Be2Cl6Te7 (Pnnm), O substitutional on Cl (O_Cl)
functional: ML-r2SCAN+rVV10 with HSE06 band edges
remark: further charges may be stable
E(+1/0) - E_VBM: 0.3 eV

Sr3Te4 (C2/m), Te antisite on the Sr site (Te_Sr)
functional: ML-HSE06
remark: further charges may be stable
E(+1/0) - E_VBM: 0.4 eV

Li2MgN2Zn (R3m), Sb substitutional on Zn (Sb_Zn)
functional: ML-HSE06
remark: further charges may be stable
E(+1/0) - E_VBM: 2.3 eV

BeCdSi2P4 (I-4), Dy on Cd's site
functional: ML-r2SCAN with HSE06 band edges
remark: further charges may be stable; 4f levels left out
E(+1/0) - E_VBM: 1.8 eV

SrMg2S3 (P-3m1), Ir on Sr's site
functional: ML-r2SCAN with HSE06 band edges
remark: further charges may be stable
E(+1/0) - E_VBM: 1.2 eV

CaO6P2 (P-31m), Mo substitutional on P (Mo_P)
functional: ML-HSE06
remark: further charges may be stable
E(+1/0) - E_VBM: 3.1 eV

tetragonal PtS, Cl substitutional on S (Cl_S)
functional: ML-r2SCAN with HSE06 band edges
remark: further charges may be stable
E(+1/0) - E_VBM: 1.6 eV

VO(PO4) (P4/n), interstitial H
functional: ML-HSE06
remark: further charges may be stable
E(+1/0) - E_VBM: 1.8 eV